Surrogate-model predictions

Compound  Case  Method  Binding energy for v_N(+1) + v_Si(0) → v_N–v_Si(+1) [eV]
β-Si3N4  V_N-V_Si pair  estimated HSE06  3.35